Machine-learning estimates, not calculations

[estimated r²SCAN+rVV10] trigonal Co₂AlSi₂ (0001)/cubic CeO₂ (111) interface (remark: this method failed a lab check: work of separation): ideal work of separation = 2.45 J/m2
[estimated r²SCAN+rVV10] β-Co (111)/trigonal CaMg₂N₂ (10-11) interface (remark: this method failed a lab check: work of separation): ideal work of separation = 1.17 J/m2